Predictions of a model fitted to DFT for possibly hypothetical materials (not simulated directly):

| Compound | Space group | Case | Theory | Result |
|---|---|---|---|---|
| intermetallic YPd<sub>12</sub>Bi<sub>3</sub> | P4/mmm, #123 | (110) surface plane | ML-RPBE | ΔE_H (RPBE) -0.46 eV |
| calcium silver europium telluride CaAg<sub>2</sub>Eu<sub>5</sub>Te<sub>8</sub> | P2, #3 | (10-1) surface plane | an ML model of the study of adsorption in HSE06 (starting from r2SCAN's structures) | O adsorption energy (HSE06) 0.77 eV |
| Ru<sub>2</sub>SiMn<sub>2</sub> | I4/mmm, #139 | (103) surface plane | an ML model of the study of adsorption in HSE06+D4 (starting from r2SCAN's structures) | hydrogen adsorption energy E<sub>ads</sub> at the HSE06-D4 level -0.90 eV |
| Sr2Au5Ge | I4mm | (103) surface | ML-RPBE | ΔE_H (RPBE) 0.04 eV |
| aluminum zirconium nitride AlZr<sub>4</sub>N<sub>3</sub> | P6<sub>3</sub>/mmc, #194 | (20-23) surface plane | an ML model of the study of adsorption in HSE06 (starting from r2SCAN's structures) | CO adsorption energy (HSE06) -2.28 eV |
| ordered In<sub>0.5</sub>Ga<sub>0.5</sub>O | P6<sub>3</sub>/mmc, #194 | (20-21) surface plane | ML-RPBE | E<sub>ads</sub> of CO (RPBE) -0.11 eV |
| bismuth magnesium telluride Bi<sub>2</sub>Mg<sub>10</sub>Te<sub>7</sub> | Imm2, #44 | (114) surface plane | ML-RPBE | ΔE_O (RPBE) -0.21 eV |
| Hf3Sc9Al3Ni16Ru | P2/m | (111) surface | ML-RPBE | ΔE_H (RPBE) -0.68 eV |
| scandium nickel antimonide Sc<sub>3</sub>NiSb<sub>7</sub> | Pnma, #62 | (100) surface plane | ML-r²SCAN | NH<sub>3</sub> adsorption energy using the regularized-restored SCAN (r²SCAN) functional -1.10 eV |
| intermetallic ScAl | P4/mmm, #123 | (001) surface plane | ML-r²SCAN | E<sub>ad</sub> of O using r²SCAN -3.31 eV |
| Cu2SnAs2Te | Cmc21 | (100) surface | an ML model of the study of adsorption in HSE06+D4 (starting from r2SCAN+rVV10's structures) | hydrogen adsorption energy E<sub>ads</sub> at the HSE06-D4 level 0.02 eV |
| intermetallic RhIr<sub>3</sub> | I4/mmm, #139 | (112) surface plane | ML-r²SCAN | E<sub>ad</sub> of H using r²SCAN -0.56 eV |
| intermetallic Zr<sub>2</sub>Ni<sub>3</sub>Ga | P6<sub>3</sub>/mmc, #194 | (0001) surface plane | ML-r²SCAN | NH<sub>3</sub> adsorption energy using the regularized-restored SCAN (r²SCAN) functional -1.11 eV |
| bismuth molybdenum oxide Bi<sub>2</sub>MoO<sub>5</sub> | P1, #1 | (111) surface plane | ML-RPBE | ΔE_O (RPBE) 0.11 eV |
| tantalum indium nitride Ta<sub>3</sub>In<sub>3</sub>N<sub>4</sub> | P4mm, #99 | (001) surface plane | an ML model of the study of adsorption in HSE06+D4 (starting from r2SCAN's structures) | sulfur adsorption energy E<sub>ads</sub> at the HSE06-D4 level -0.88 eV |
| cobalt metavanadate | C2/c, #15 | (130) surface plane | ML-RPBE | ΔE_H (RPBE) -0.32 eV |
| Ru2P2Se | C2/m | (110) surface | ML-RPBE | ΔE_N (RPBE) 0.65 eV |
| TmFeRh2 | Fm-3m | (211) surface | an ML model of the study of adsorption in HSE06+D4 (starting from r2SCAN's structures) | hydrogen adsorption energy E<sub>ads</sub> at the HSE06-D4 level -0.96 eV |
| platinum sulfide Pt<sub>5</sub>S<sub>8</sub> | F-43m, #216 | (210) surface plane | ML-BEEF-vdW, on RPBE's structures | adsorption energy ΔE_O calculated with the BEEF-vdW functional 1.22 eV |
| intermetallic Ca<sub>18</sub>ScMoRu<sub>14</sub> | Pm-3m, #221 | (110) surface plane | an ML model of the study of adsorption in HSE06 (starting from r2SCAN's structures) | H adsorption energy (HSE06) -1.06 eV |
| Pt3Se2 | R32 | (01-12) surface | ML-RPBE | E<sub>ads</sub> of CO (RPBE) -1.12 eV |
| ordered Rb<sub>0.5</sub>K<sub>0.5</sub>LiO | Pcca, #54 | (111) surface plane | ML-BEEF-vdW, on RPBE's structures | adsorption energy ΔE_N calculated with the BEEF-vdW functional 1.36 eV |
| yttrium zirconium germanide Y<sub>12</sub>Zr<sub>7</sub>Ge<sub>20</sub> | Amm2, #38 | (102) surface plane | ML-RPBE | ΔE_O (RPBE) -2.12 eV |
| La2Ir2Si | C2/c | (11-1) surface | ML-r²SCAN | E<sub>ad</sub> of O using r²SCAN -2.49 eV |